These notes report only estimates from a machine-learned model of what the named methods would give, not calculations or measurements. Some random noise has been added.

Result for a single Ca atom replacing Ti immediately neighbouring an interstitial Ta atom in anatase TiO2 (remark: all defects neutral), ML-HSE06 level, defect-pair binding energy: 4.5 eV.
Turning to a vacant site bordered by one Zn in substitutional positions in Ge (Fd-3m) after capturing one Pd atom in an interstitial position, the ML-HSE06 interstitial trapping energy (energy before capture minus energy after, neutral charge states throughout) amounts to about 3.1 eV.
Applied to the H-on-O substitution and the Mo_Y substitutional defect on neighbouring sites in Y2O3 (remark: all defects neutral), ML-HSE06 gives the defect-defect binding energy as 0.3 eV.
Estimated binding energy (energy released when two neutral defects form a neutral pair) for the Pd_i defect as a nearest neighbour of the O-on-Si substitution in SiGe, ordered as zinc blende (the real alloy is random) (ML-HSE06): about 1.6 eV.
The neutral-pair binding energy (positive when the pair is more stable than its separate neutral parts) obtained with ML-HSE06 for the 1NN complex of the S_Si substitutional defect with Y on the Si sublattice in SiGe, ordered as zinc blende (the real alloy is random) is 1.1 eV.
The predicted neutral-pair binding energy (positive when the pair is more stable than its separate neutral parts) for a vacancy left by a missing O atom adjacent to substitutional S on the O site in rutile SnO2, using ML-HSE06, is 0.7 eV.
ML-HSE06 predicts the interstitial-to-cluster binding energy for an extra Li atom between lattice sites bound to a vacancy decorated with two Bi on adjacent substitutional sites in silicon (remark: all defects neutral) to be 1.3 eV.
Next is Pd on Si(001) with one Ga atom in place of a host Si atom at the interface (remark: an idealized interface), where ML-r2SCAN puts the segregation energy per atom (most stable interface position minus a position inside the semiconductor) at -0.8 eV.
We report the ML-HSE06 association energy (energy released on pairing, with all species neutral) for Ge containing an interstitial Cl atom and a single F interstitial as nearest neighbours as 1.1 eV.
ML-r2SCAN+rVV10 relaxed interfacial work of separation for Pt(111) on B-ended rhenium diboride-type ReB2(0001) with C at a coverage of 0.71 ML trapped beneath the film (remark: this method has passed no lab check, and failed one on pairs that react): about 2.19 J/m².
